Q: What does ML-r²SCAN+rVV10 give for a-(ZrO2)0.511(TiO2)0.272(Sc2O3)0.087(HfO2)0.13 (remark: a learned potential made the glass)?
A: The mean bond length is 2.086 angstrom.

Task: estimate the ML-r²SCAN+rVV10 result for Ba3PCl3 in Pm-3m.
Answer: predicted minimum direct band gap 1.18 eV

Task: estimate the ML-DFT (r2SCAN) result for SrTiAg2 intermetallic in Fm-3m, #225.
Answer: mean sound velocity vm 1.91 km/s

Q: What does ML-DFT (r2SCAN) give for CaAg9Au17 intermetallic in Imm2, #44 (remark: probably metallic, and in good metals electrons carry most of the heat)?
A: The minimum phonon thermal conductivity is 0.457 W/(m·K).

Task: estimate the ML-r²SCAN+rVV10 result for La4PSe3 in I4/mmm.
Answer: cell volume per atom 27.9 A^3/atom

Task: estimate the ML-r²SCAN+rVV10 result for Mo(110) on Ni2Si(100) (Co2Si structure) (remark: this method failed a lab check).
Answer: min(W_sep, 2γ_metal) 4.41 J/m^2

Task: estimate the ML-r²SCAN+rVV10 result for Sc2OsSi in Fm-3m.
Answer: ε2 at 1.5 eV excluding the intraband (Drude) term 23.1

Q: What does ML-r²SCAN+rVV10 give for CaY2O4 in C2/m?
A: The elastic modulus is 163 GPa.